Surrogate-model predictions for real and hypothetical materials.

[ML-r²SCAN] orthorhombic BePtTa in Pnma, No. 62: plasma frequency = 4.05 eV
[ML-r²SCAN] trigonal CaTa₂O₆ (calcium metatantalate) in P321, No. 150 (remark: without LO-TO splitting): highest zone-center phonon = 885 cm⁻¹